Surrogate-model predictions

quartz (SiO2) (space group P3_221), Te_{O}–Li_{i} complex by ML-estimated HSE06 hybrid DFT → binding energy of the complex (neutral defects, energy released on pairing) 1.53 eV
m-HfO2, Cd_{Hf}–W_{Hf} complex by ML-estimated HSE06 hybrid DFT → binding energy of the complex ((Cd_{Hf}-W_{Hf})^{2-} formed from Cd_{Hf}^{2-} + W_{Hf}^{0}, energy released on pairing) 0.14 eV
Si2N2O (space group Cmc21), Mo on Si's site next to P on N's site by ML-estimated HSE06 hybrid DFT → binding energy of the complex ((Mo_{Si}-P_{N})^{+} formed from Mo_{Si}^{+} + P_{N}^{0}, energy released on pairing) 0.71 eV
wurtzite AlN (space group P6_3mc), S_{N}–Si_{N} complex by ML-estimated HSE06 hybrid DFT → binding energy of the complex ((S_{N}-Si_{N})^{+} formed from S_{N}^{+} + Si_{N}^{0}, energy released on pairing) 0.18 eV
zinc-blende InP (space group F-43m), Si on P's site next to Ta on In's site by estimated HSE06 hybrid DFT → binding energy of the complex ((Si_{P}-Ta_{In})^{0} formed from Si_{P}^{-} + Ta_{In}^{+}, energy released on pairing) 0.58 eV
wurtzite GaN (space group P6_3mc), Cl_{N}–Zn_{Ga} complex by ML-estimated HSE06 hybrid DFT → binding energy of the complex ((Cl_{N}-Zn_{Ga})^{+} formed from Cl_{N}^{2+} + Zn_{Ga}^{-}, energy released on pairing) 1.54 eV
alpha-Al2O3 (space group R-3c), P_{O}–Si_{Al} complex by surrogate HSE06 hybrid DFT → binding energy of the complex ((P_{O}-Si_{Al})^{6+} formed from P_{O}^{5+} + Si_{Al}^{+}, energy released on pairing) -1.24 eV
beta-Ga2O3, C_{O}–Mo_{Ga} complex by surrogate HSE06 hybrid DFT → binding energy of the complex ((C_{O}-Mo_{Ga})^{0} formed from C_{O}^{0} + Mo_{Ga}^{0}, energy released on pairing) 0.9 eV
4H-SiC (space group P63mc), O on C's site next to Te on C's site by estimated HSE06 hybrid DFT → binding energy of the complex ((O_{C}-Te_{C})^{0} formed from O_{C}^{0} + Te_{C}^{0}, energy released on pairing) 1.34 eV
hexagonal La2O3 (space group P-3m1), Mg_{La}–N_{O} complex by estimated HSE06 hybrid DFT → binding energy of the complex ((Mg_{La}-N_{O})^{3+} formed from Mg_{La}^{-} + N_{O}^{4+}, energy released on pairing) 1.8 eV
cubic In2O3, Na_{In}–V_{In} complex by ML-predicted HSE06 hybrid DFT → binding energy of the complex (n-type limit, E_F = E_c, energy released on pairing) -0.85 eV
alpha-Ge, Zn_{Ge}–H_{i} complex by surrogate HSE06 hybrid DFT → binding energy of the complex ((Zn_{Ge}-H_{i})^{-} formed from Zn_{Ge}^{2-} + H_{i}^{+}, energy released on pairing) 1.1 eV